Machine-learning estimates, not calculations

With ML-estimated r2SCAN+rVV10, we obtain for Er(0001) [P63/mmc] on a Pt3Si(11-1) [C2/m] substrate a work of separation W_sep of 4.47 J m⁻².
With ML-estimated r2SCAN+rVV10, we obtain for Ni3N(0001) [P6322] on a ScGe2(010) [Cmcm] substrate a work of separation W_sep of 3.75 J m⁻².